Estimated by a model fitted to DFT

monoclinic zirconium dioxide (P21/c), tin diffusing interstitially, monoclinic, 2+ charge state / surrogate DFT-r2SCAN / migration barrier: 2.28 eV
gallium phosphide, antimony diffusing interstitially, 1- charge state / ML-predicted DFT-r2SCAN / migration barrier: 0.88 eV